Machine-learning estimates for materials that may not exist.

compound; symmetry; case; method; result
MgN6TaTi4; No. 12; (010) face; ML-DFT (r2SCAN); surface energy γ 1.49 J m-2
monolayer α-In2Se3 (octahedral In down) on Re(0001); -; -; ML-r²SCAN+rVV10; unrelaxed interfacial cleavage energy 2.92 J m-2